According to ML-r²SCAN, HfGaB2Se3S2 (No. 2) has an estimated rate of change of the minimum vertical gap with the natural logarithm of volume of 1.5 eV. According to ML-r²SCAN, Ba2AgZn4Ge3 (P-4m2) has an imaginary part of the interband dielectric function at 1.25 eV of 17. According to ML-r²SCAN, YRh2Zn3 (No. 191) has a ρ0λ along the best axis of 10 ×10⁻¹⁶ Ω m². At the ML-r²SCAN+rVV10 level, SnS3 (P-1) (at 300 K) shows a median velocity of the phonons responsible for heat conduction of 2.0 km s⁻¹. According to ML-r²SCAN, CaAuGaPt (No. 12) has a small-sphere absorption in water over the 400–700 nm range of 22 μm²/μm³. According to ML-r²SCAN, YPt2Au3 (No. 191) has a reflectance at a wavelength of 450 nm of 53 %. According to ML-r²SCAN, ScAgSn2 (No. 123) has a negative ratio of transverse to axial strain of 0.37. According to ML-r²SCAN shifted to the HSE06 gap, AlCdCuPO6 (No. 2) has a photovoltaic efficiency limit of a 0.5 μm film from direct optical transitions of 0 %.